Neural-network predictions for materials that may not exist (not simulated directly).

Compound, Symmetry, Theory, Remark, Result
I-42d AgAlTe2(110) on I4/mmm Ca4P2O(001), -, ML-r2SCAN+rVV10 with HSE06 band edges, -, valence band step from Ca4P2O to AgAlTe2 0.13 eV
Ti19B2C8N2O7, "Immm, orthorhombic", ML-HSE06, -, estimated band-gap energy 0.00 eV
potassium sodium aluminum oxide (K2NaAlO3), "Cmme, orthorhombic", ML-r2SCAN, without LO-TO splitting, ω_max(Γ) 783 cm^-1
amorphous La43Al41Si16 oxide, -, an ML model of a learned potential, -, dens. 4.50 g cm⁻³